compound; space group; case; method; remark; ε(0/−) − Ev [eV]
alpha-magnesium sulfate; -; N_O; ML-r²SCAN with HSE06 band edges; further charges may be stable; 3.13
CaY2S4; Pnma, No. 62; Mg_Y; ML-r²SCAN with HSE06 band edges; further charges may be stable; 0.36
LiTlIn2S4; I4/mcm, No. 140; Va_In; ML-r²SCAN with HSE06 band edges; further charges may be stable; 0.45
gold(I) chloride; I41/amd, No. 141; S_Cl; ML-r²SCAN+rVV10 with HSE06 band edges; further charges may be stable; 1.08
Mg2HgZnS4; I-42m; Li on Mg's site; ML-r²SCAN+rVV10 with HSE06 band edges; further charges may be stable; 0.63
germanium disulfide; I-42d, No. 122; As_Ge; ML-HSE06; further charges may be stable; 2.00
Ba2CaAl2P4; C2/m, No. 12; La_Ba; ML-r²SCAN+rVV10 with HSE06 band edges; further charges may be stable; 1.27
Ag2BeSnS4; I-4, No. 82; N_S; ML-r²SCAN with HSE06 band edges; further charges may be stable; 0.65
Ca(SON)2; C2/c, No. 15; N_S; ML-DD-RSH-CAM; further charges may be stable; 2.59
Rb4Ta3VO12; Cmcm, No. 63; N_O; ML-r²SCAN with HSE06 band edges; further charges may be stable; 1.66
TlCuTe; Pnma; Tl vacancy; ML-HSE06; further charges may be stable; 0.00
TiSn2O4; P42/mbc, No. 135; substitutional vanadium impurity at the Ti site; ML-HSE06; further charges may be stable; 0.59